Surrogate-model predictions

We ran estimated r²SCAN+rVV10 on the FeSn(0001)/HfB₁₂(111) interface and found that its ideal work of separation (W_sep) is 5.06 J/m^2.

We ran estimated r²SCAN+rVV10 on P63/mmc Sr(10-11) on P6/mmm AlB2(0001) and found that its ideal work of separation (W_sep) is 2.47 J/m^2.

We ran estimated r²SCAN+rVV10 on the Zn₂SnO₄(010) [spinel (110)]/rhombohedral CuAlO₂(01-12) interface and found that its ideal work of separation (W_sep) is 1.4 J/m^2.

We ran estimated r²SCAN+rVV10 on the Ag₂F(10-10)/Zr(10-11) interface and found that its ideal work of separation (W_sep) is 3.85 J/m^2.

When the NiSb₂(010)/TaO₂(110) interface is calculated with estimated r²SCAN+rVV10, the ideal work of separation (W_sep) is 0.86 J/m^2.

We ran estimated r²SCAN+rVV10 on the TmTl(111)/HgIn(11-20) interface and found that its ideal work of separation (W_sep) is 1.98 J/m^2.

We ran estimated r²SCAN+rVV10 on the fcc Co(111)/HfB₁₂(100) interface and found that its ideal work of separation (W_sep) is 4.63 J/m^2.

When the Ag₃Sn(100)/PrHg(110) interface is calculated with estimated r²SCAN+rVV10, the ideal work of separation (W_sep) is 1.79 J/m^2.

We ran estimated r²SCAN+rVV10 on the Sr(10-10)/MgV₂O₆(10-1) interface (remark: this method failed a lab check: work of separation) and found that its ideal work of separation (W_sep) is 2.44 J/m^2.

We ran estimated r²SCAN+rVV10 on the HfMo₂(100)/Cu₂CdSnS₄(001) interface (remark: this method failed a lab check: work of separation) and found that its ideal work of separation (W_sep) is 3.65 J/m^2.

We ran estimated r²SCAN+rVV10 on the cubic CdS(110)/Zn₂SnO₄(010) [spinel (110)] interface and found that its ideal work of separation (W_sep) is 1.4 J/m^2.

We ran estimated r²SCAN+rVV10 on the NbPd₃(101)/Gd₂BiO₂(103) interface and found that its ideal work of separation (W_sep) is 2.78 J/m^2.